Surrogate-model predictions

surrogate r²SCAN+rVV10 gives the cubic dysprosium dihydride (111)/orthorhombic potassium peroxide (111) interface (remark: this method failed a lab check: work of separation) a work of separation of 0.54 J/m².

surrogate r²SCAN+rVV10 gives the tetragonal Zr3GeO8(101)/orthorhombic calcium sulfate (001) interface a work of separation of 1.19 J/m².

surrogate r²SCAN+rVV10 predicts that Fd-3m Ge(111) on 4H SiC(0001)A has a work of separation of 2.99 J/m².

surrogate r²SCAN+rVV10 predicts that the tetragonal TiGa3(112)/monoclinic tantalum triselenide (001) interface has a work of separation of 1.02 J/m².